Q: What does an ML model of a dielectric-dependent hybrid + spin-orbit coupling give for β-AlGaO3/β-Al0.25In0.25Ga1.5O3 on β-Al1.25In0.5Ga0.25O3(001) (remark: this method failed a lab check)?
A: The conduction band step from the first layer to the second layer is -0.86 eV.

Q: What does an ML model of a dielectric-dependent hybrid + spin-orbit coupling give for La0.5Bi0.5ScO3/Ba0.5Ca0.5Zr0.25Hf0.75O3 on Ba0.5Sr0.5TiO3(001) (remark: this method failed a lab check)?
A: The conduction band step from the first layer to the second layer is 0.68 eV.

Task: estimate the ML model of a dielectric-dependent hybrid + spin-orbit coupling result for the β-AlGaO<sub>3</sub>/β-Al<sub>0.5</sub>In<sub>0.5</sub>GaO<sub>3</sub> heterojunction on a (001) β-Al<sub>0.5</sub>In<sub>0.5</sub>GaO<sub>3</sub> substrate (remark: this method failed a lab check).
Answer: conduction band step from the first layer to the second layer -0.75 eV

Q: What does an ML model of a dielectric-dependent hybrid + spin-orbit coupling give for β-Al0.5In0.5GaO3/β-AlIn0.25Ga0.75O3 on β-Ga2O3(010) (remark: this method failed a lab check)?
A: The conduction band step from the first layer to the second layer is 0.75 eV.

Task: estimate the ML model of a dielectric-dependent hybrid + spin-orbit coupling result for β-Al1.25In0.25Ga0.5O3/β-Al0.75In0.25GaO3 on β-Al0.5Ga1.5O3(001) (remark: this method failed a lab check).
Answer: conduction band step from the first layer to the second layer -0.23 eV

Task: estimate the ML model of a dielectric-dependent hybrid + spin-orbit coupling result for the β-Al<sub>0.5</sub>In<sub>0.25</sub>Ga<sub>1.25</sub>O<sub>3</sub>/β-Al<sub>0.75</sub>Ga<sub>1.25</sub>O<sub>3</sub> heterojunction on a (001) β-AlIn<sub>0.5</sub>Ga<sub>0.5</sub>O<sub>3</sub> substrate (remark: this method failed a lab check).
Answer: conduction band step from the first layer to the second layer 0.39 eV

Q: What does an ML model of a dielectric-dependent hybrid + spin-orbit coupling give for SrSnO3/SrZr0.75Hf0.25O3 on KSbO3(001) (remark: this method failed a lab check)?
A: The conduction band step from the first layer to the second layer is 1.58 eV.

Task: estimate the ML model of a dielectric-dependent hybrid + spin-orbit coupling result for LaGaO3/Sr0.5Pb0.5HfO3 on La0.5Bi0.5ScO3(001) (remark: this method failed a lab check).
Answer: conduction band step from the first layer to the second layer -0.45 eV

Task: estimate the ML model of a dielectric-dependent hybrid + spin-orbit coupling result for the β-Al<sub>0.5</sub>In<sub>0.25</sub>Ga<sub>1.25</sub>O<sub>3</sub>/β-Al<sub>1.25</sub>Ga<sub>0.75</sub>O<sub>3</sub> heterojunction on a (001) β-Ga<sub>2</sub>O<sub>3</sub> substrate (remark: this method failed a lab check).
Answer: conduction band step from the first layer to the second layer 0.90 eV

Task: estimate the ML model of a dielectric-dependent hybrid + spin-orbit coupling result for the KSbO<sub>3</sub>/SrZr<sub>0.25</sub>Ti<sub>0.75</sub>O<sub>3</sub> heterojunction on a (001) Sr<sub>0.5</sub>Ca<sub>0.5</sub>HfO<sub>3</sub> substrate (remark: this method failed a lab check).
Answer: conduction band step from the first layer to the second layer 2.63 eV

Q: What does an ML model of a dielectric-dependent hybrid + spin-orbit coupling give for the β-Al<sub>0.25</sub>In<sub>0.5</sub>Ga<sub>1.25</sub>O<sub>3</sub>/β-Al<sub>0.5</sub>In<sub>0.5</sub>GaO<sub>3</sub> heterojunction on a (010) β-In<sub>0.25</sub>Ga<sub>1.75</sub>O<sub>3</sub> substrate (remark: this method failed a lab check)?
A: The conduction band step from the first layer to the second layer is 0.19 eV.

Q: What does an ML model of a dielectric-dependent hybrid + spin-orbit coupling give for KTa0.5Nb0.5O3/K0.5Ag0.5NbO3 on Sr0.5Pb0.5SnO3(001) (remark: this method failed a lab check)?
A: The conduction band step from the first layer to the second layer is -0.24 eV.

Q: What does an ML model of a dielectric-dependent hybrid + spin-orbit coupling give for the PbTiO<sub>3</sub>/KNbO<sub>3</sub> heterojunction on a (001) NdScO<sub>3</sub> substrate (remark: this method failed a lab check)?
A: The conduction band step from the first layer to the second layer is -0.41 eV.

Task: estimate the ML model of a dielectric-dependent hybrid + spin-orbit coupling result for the β-Al<sub>1.25</sub>In<sub>0.25</sub>Ga<sub>0.5</sub>O<sub>3</sub>/β-Al<sub>0.25</sub>Ga<sub>1.75</sub>O<sub>3</sub> heterojunction on a (−201) β-Al<sub>0.75</sub>In<sub>0.5</sub>Ga<sub>0.75</sub>O<sub>3</sub> substrate (remark: this method failed a lab check).
Answer: conduction band step from the first layer to the second layer -0.62 eV

Q: What does an ML model of a dielectric-dependent hybrid + spin-orbit coupling give for the β-Al<sub>0.75</sub>In<sub>0.25</sub>GaO<sub>3</sub>/β-Al<sub>1.25</sub>Ga<sub>0.75</sub>O<sub>3</sub> heterojunction on a (−201) β-Al<sub>0.5</sub>In<sub>0.25</sub>Ga<sub>1.25</sub>O<sub>3</sub> substrate (remark: this method failed a lab check)?
A: The conduction band step from the first layer to the second layer is 0.46 eV.

Q: What does an ML model of a dielectric-dependent hybrid + spin-orbit coupling give for the β-Al<sub>1.5</sub>In<sub>0.25</sub>Ga<sub>0.25</sub>O<sub>3</sub>/β-Al<sub>0.75</sub>Ga<sub>1.25</sub>O<sub>3</sub> heterojunction on a (001) β-Al<sub>0.75</sub>Ga<sub>1.25</sub>O<sub>3</sub> substrate (remark: this method failed a lab check)?
A: The conduction band step from the first layer to the second layer is -0.20 eV.

Task: estimate the ML model of a dielectric-dependent hybrid + spin-orbit coupling result for the BaTiO<sub>3</sub>/PbHfO<sub>3</sub> heterojunction on a (001) KTaO<sub>3</sub> substrate (remark: this method failed a lab check).
Answer: conduction band step from the first layer to the second layer 0.35 eV

Task: estimate the ML model of a dielectric-dependent hybrid + spin-orbit coupling result for the PbZrO<sub>3</sub>/AgSbO<sub>3</sub> heterojunction on a (001) SrHf<sub>0.25</sub>Ti<sub>0.75</sub>O<sub>3</sub> substrate (remark: this method failed a lab check).
Answer: conduction band step from the first layer to the second layer -2.58 eV

Q: What does an ML model of a dielectric-dependent hybrid + spin-orbit coupling give for the Sr<sub>0.5</sub>Pb<sub>0.5</sub>Zr<sub>0.75</sub>Ti<sub>0.25</sub>O<sub>3</sub>/KNbO<sub>3</sub> heterojunction on a (001) PbSnO<sub>3</sub> substrate (remark: this method failed a lab check)?
A: The conduction band step from the first layer to the second layer is -1.40 eV.

Task: estimate the ML model of a dielectric-dependent hybrid + spin-orbit coupling result for β-Al1.25In0.5Ga0.25O3/β-In0.25Ga1.75O3 on β-Al1.25In0.25Ga0.5O3(−201) (remark: this method failed a lab check).
Answer: conduction band step from the first layer to the second layer -0.64 eV

Task: estimate the ML model of a dielectric-dependent hybrid + spin-orbit coupling result for β-Al0.25In0.5Ga1.25O3/β-AlGaO3 on β-Al1.25In0.5Ga0.25O3(001) (remark: this method failed a lab check).
Answer: conduction band step from the first layer to the second layer 1.03 eV

Task: estimate the ML model of a dielectric-dependent hybrid + spin-orbit coupling result for the CaZrO<sub>3</sub>/PbHf<sub>0.75</sub>Sn<sub>0.25</sub>O<sub>3</sub> heterojunction on a (001) PbHfO<sub>3</sub> substrate (remark: this method failed a lab check).
Answer: conduction band step from the first layer to the second layer -1.48 eV

Task: estimate the ML model of a dielectric-dependent hybrid + spin-orbit coupling result for the β-Al<sub>1.25</sub>Ga<sub>0.75</sub>O<sub>3</sub>/β-Al<sub>1.25</sub>In<sub>0.5</sub>Ga<sub>0.25</sub>O<sub>3</sub> heterojunction on a (−201) β-Ga<sub>2</sub>O<sub>3</sub> substrate (remark: this method failed a lab check).
Answer: conduction band step from the first layer to the second layer -0.40 eV

Task: estimate the ML model of a dielectric-dependent hybrid + spin-orbit coupling result for the LaAlO<sub>3</sub>/AgNbO<sub>3</sub> heterojunction on a (001) KTa<sub>0.75</sub>Sb<sub>0.25</sub>O<sub>3</sub> substrate (remark: this method failed a lab check).
Answer: conduction band step from the first layer to the second layer -2.28 eV

Q: What does an ML model of a dielectric-dependent hybrid + spin-orbit coupling give for SrHf0.5Sn0.5O3/CaSnO3 on K0.5Ag0.5NbO3(001) (remark: this method failed a lab check)?
A: The conduction band step from the first layer to the second layer is -2.15 eV.

Task: estimate the ML model of a dielectric-dependent hybrid + spin-orbit coupling result for KNb0.25Sb0.75O3/NaTaO3 on PrScO3(001) (remark: this method failed a lab check).
Answer: conduction band step from the first layer to the second layer 1.44 eV

Q: What does an ML model of a dielectric-dependent hybrid + spin-orbit coupling give for the AgNbO<sub>3</sub>/Sr<sub>0.5</sub>Ca<sub>0.5</sub>Zr<sub>0.25</sub>Sn<sub>0.75</sub>O<sub>3</sub> heterojunction on a (001) LaLuO<sub>3</sub> substrate (remark: this method failed a lab check)?
A: The conduction band step from the first layer to the second layer is 1.56 eV.

Q: What does an ML model of a dielectric-dependent hybrid + spin-orbit coupling give for the interface of Sr0.5Pb0.5Zr0.5Hf0.5O3 with BiSc0.75Al0.25O3 grown on SrTiO3(001) (remark: this method failed a lab check)?
A: The conduction band step from the first layer to the second layer is -0.61 eV.

Task: estimate the ML model of a dielectric-dependent hybrid + spin-orbit coupling result for β-Al0.25In0.25Ga1.5O3/β-In0.25Ga1.75O3 on β-Al0.5Ga1.5O3(010) (remark: this method failed a lab check).
Answer: conduction band step from the first layer to the second layer -0.23 eV

Q: What does an ML model of a dielectric-dependent hybrid + spin-orbit coupling give for the KTa<sub>0.25</sub>Nb<sub>0.75</sub>O<sub>3</sub>/CaSnO<sub>3</sub> heterojunction on a (001) KTaO<sub>3</sub> substrate (remark: this method failed a lab check)?
A: The conduction band step from the first layer to the second layer is 1.06 eV.

Task: estimate the ML model of a dielectric-dependent hybrid + spin-orbit coupling result for the Sr<sub>0.5</sub>Pb<sub>0.5</sub>HfO<sub>3</sub>/Ba<sub>0.5</sub>Sr<sub>0.5</sub>HfO<sub>3</sub> heterojunction on a (001) Ba<sub>0.5</sub>Sr<sub>0.5</sub>HfO<sub>3</sub> substrate (remark: this method failed a lab check).
Answer: conduction band step from the first layer to the second layer 0.59 eV

Task: estimate the ML model of a dielectric-dependent hybrid + spin-orbit coupling result for SrZr0.25Sn0.75O3/LaSc0.75Y0.25O3 on SrTiO3(001) (remark: this method failed a lab check).
Answer: conduction band step from the first layer to the second layer 1.40 eV